All results below come from a machine-learned surrogate that estimates what the named method would give; none is a calculation or measurement. Some random noise has been added.

ML-r²SCAN+rVV10 | the Au (111)-on-Pd-terminated delafossite-structured PdCoO2 (0001) interface carrying 8.3e14 O atoms per square centimetre (remark: this method has passed no lab check, and failed one on pairs that react) | interfacial work of separation (both surfaces relaxed, impurity retained by the one that binds it more strongly) | 1.06 J/m^2
For an interface between Y2Au and Si (001) containing substitutional Sn on the Si site (remark: an idealized interface), the interface segregation energy (referenced to the dopant inside the semiconductor, negative if the best interface site attracts it) at the ML-r2SCAN level of theory is -0.4 eV.
Going by ML-HSE06, the association energy for neutral pair from neutral constituents (positive = bound) for the Sc-In pair (Sc_i–In_Si) in zircon-type ZrSiO4 should be 7.1 eV.
The ML-r²SCAN+rVV10 value of the relaxed separation work (lower of the values for leaving the impurity on the film or on the substrate) for Rh (111) deposited over 2.9e14 atoms/cm² of C on delafossite-structured PtCoO2 (01-12) (remark: this method has passed no lab check, and failed one on pairs that react) is 2.6 J/m^2.
When Au on Si's site next to Li on Si's site in 3C-SiC (F-43m) is treated with ML-HSE06, the binding energy (positive if they attract) (between neutral defects) is about 0.9 eV.
